Estimates, from a fitted model

compound | ML-estimated formation enthalpy [eV atom⁻¹]
NiPb | -0.04
RbC₃ | 0.12
Na8Zn2Si3Se12 | -1.1
Br₂ClPbTl | -1.0
GaNi3Cl9 | -1.1
LiBrO₃ | -0.74
I4/mcm Ca₅Mg₃ | -0.11
CuI₂ (cupric iodide) | -0.23
Sr₃As₂P₂ | -1.1
Cr₂Se₃O₁₂ | -1.2
Ti₄PtCl₄ | -1.4
K₆Si₁₀O₂₃ | -3.0
RbLaEr₃Cr₃O₁₁ | -3.2
Y₂As₄O₁₃ | -2.3
Ag₂Se₅ | -0.03
SrZn | -0.19